a-GeSbTe (atomic ratio Ge:Sb:Te = 41:21:38) / ML-r2SCAN+rVV10 (remark: a learned potential made the glass) / density (d): 5.64 g/cm3
a-Si–Ge–Zr–Al–O (21.9 at.% Si, 6.7 at.% Ge, 3 at.% Zr, 2 at.% Al and 66.3 at.% O) / ML-r2SCAN+rVV10 (remark: a learned potential made the glass) / density (d): 2.75 g/cm3
a-Al–Si–Ti–Hf–O (17.4 at.% Al, 8 at.% Si, 5.8 at.% Ti, 5.1 at.% Hf and 63.8 at.% O) / ML-r2SCAN+rVV10 (remark: a learned potential made the glass) / density (d): 4.09 g/cm3
amorphous H92Ti8 oxide / ML-r2SCAN+rVV10 (remark: a learned potential made the glass) / density (d): 3.16 g/cm3
a-Ba–Zr–O (22.4 at.% Ba, 18.4 at.% Zr and 59.2 at.% O) / ML-r2SCAN+rVV10 (remark: a learned potential made the glass) / density (d): 5.28 g/cm3
a-TiGeTe (atomic ratio Ti:Ge:Te = 44:11:45) / ML-r2SCAN+rVV10 (remark: a learned potential made the glass) / density (d): 5.27 g/cm3
amorphous Ni47Bi53 / ML-DFT-r2SCAN (remark: a learned potential made the glass) / density (d): 9.93 g/cm3
amorphous Fe oxynitride with 65% N / ML-r2SCAN+rVV10 (remark: a learned potential made the glass) / density (d): 5.46 g/cm3
amorphous Ge44Si28Te28 / ML-r2SCAN+rVV10 (remark: a learned potential made the glass) / density (d): 4.72 g/cm3
NiHfSiP amorphous alloy (atomic ratio Ni:Hf:Si:P = 69:8:8:15) / ML-DFT-r2SCAN (remark: a learned potential made the glass) / density (d): 8.85 g/cm3
a-WGeTe (atomic ratio W:Ge:Te = 19:27:54) / ML-r2SCAN+rVV10 (remark: a learned potential made the glass) / density (d): 6.64 g/cm3
a-Ba–Al–B–Si–O–N (20.7 at.% Ba, 17.4 at.% Al, 5.2 at.% B, 3.8 at.% Si, 35 at.% O and 18 at.% N) / ML-r2SCAN+rVV10 (remark: a learned potential made the glass) / density (d): 4.32 g/cm3
a-Si–Ba–O–N (30.7 at.% Si, 16.5 at.% Ba, 2.6 at.% O and 50.2 at.% N) / ML-r2SCAN+rVV10 (remark: a learned potential made the glass) / density (d): 4.14 g/cm3
a-InSe (atomic ratio In:Se = 23:77) / ML-r2SCAN+rVV10 (remark: a learned potential made the glass) / density (d): 5.01 g/cm3
a-Hf–Nb–O (28.4 at.% Hf, 4.2 at.% Nb and 67.4 at.% O) / ML-r2SCAN+rVV10 (remark: a learned potential made the glass) / density (d): 8.83 g/cm3
a-Zr–Lu–O–N (23.8 at.% Zr, 17.3 at.% Lu, 29.4 at.% O and 29.4 at.% N) / ML-r2SCAN+rVV10 (remark: a learned potential made the glass) / density (d): 7.21 g/cm3
NiFeCoP amorphous alloy (atomic ratio Ni:Fe:Co:P = 69:14:4:13) / ML-DFT-r2SCAN (remark: a learned potential made the glass) / density (d): 8.28 g/cm3
amorphous Ta51Y49 / ML-DFT-r2SCAN (remark: a learned potential made the glass) / density (d): 8.92 g/cm3
amorphous Al84O14Ge2 oxide / ML-r2SCAN+rVV10 (remark: a learned potential made the glass) / density (d): 3.35 g/cm3
amorphous Si85Zr15 oxide / ML-r2SCAN+rVV10 (remark: a learned potential made the glass) / density (d): 2.59 g/cm3
a-Sn–Al–W–O (21.6 at.% Sn, 10.3 at.% Al, 2.4 at.% W and 65.8 at.% O) / ML-r2SCAN+rVV10 (remark: a learned potential made the glass) / density (d): 5.88 g/cm3
amorphous In40Zn31Al29 oxide / ML-r2SCAN+rVV10 (remark: a learned potential made the glass) / density (d): 5.48 g/cm3
amorphous Ni59Zr28La13 oxide / ML-r2SCAN+rVV10 (remark: a learned potential made the glass) / density (d): 5.80 g/cm3
a-GeSbSe (atomic ratio Ge:Sb:Se = 22:46:32) / ML-r2SCAN+rVV10 (remark: a learned potential made the glass) / density (d): 5.46 g/cm3
amorphous Ta32In25W43 / ML-r2SCAN+rVV10 (remark: a learned potential made the glass) / density (d): 14.67 g/cm3
a-BaAsSeS (atomic ratio Ba:As:Se:S = 38:6:52:4) / ML-r2SCAN+rVV10 (remark: a learned potential made the glass) / density (d): 5.03 g/cm3
a-Ti–Sn–Zr–O (16.7 at.% Ti, 10.7 at.% Sn, 6 at.% Zr and 66.7 at.% O) / ML-r2SCAN+rVV10 (remark: a learned potential made the glass) / density (d): 5.13 g/cm3
a-W–Al–O (22.2 at.% W, 4.5 at.% Al and 73.3 at.% O) / ML-r2SCAN+rVV10 (remark: a learned potential made the glass) / density (d): 5.09 g/cm3
a-Al–Si–O–N (30.7 at.% Al, 10.8 at.% Si, 40.4 at.% O and 18.1 at.% N) / ML-r2SCAN+rVV10 (remark: a learned potential made the glass) / density (d): 3.03 g/cm3
a-Si–Zr–O–N (31 at.% Si, 3.4 at.% Zr, 59 at.% O and 6.6 at.% N) / ML-r2SCAN+rVV10 (remark: a learned potential made the glass) / density (d): 2.56 g/cm3
a-Ge–Mg–Ga–In–O (15.1 at.% Ge, 9.3 at.% Mg, 7.4 at.% Ga, 7 at.% In and 61.2 at.% O) / ML-r2SCAN+rVV10 (remark: a learned potential made the glass) / density (d): 4.83 g/cm3
amorphous Ge37Sr6Te28Se29 / ML-r2SCAN+rVV10 (remark: a learned potential made the glass) / density (d): 4.97 g/cm3